Calculated results with some random noise added

approximate HSE06 hybrid DFT gives N<sub>P</sub>-V<sub>P</sub> in zinc-blende GaP in F-43m, no. 216 (remark: N_P–v_P can rearrange into a lower defect) a transition level below conduction band (+1/-1) of 0.89 eV.
approximate HSE06 hybrid DFT predicts that N<sub>O</sub>-Ti<sub>Hf</sub> in ferroelectric orthorhombic HfO<sub>2</sub> has a transition level below conduction band (+3/+1) of 4.11 eV.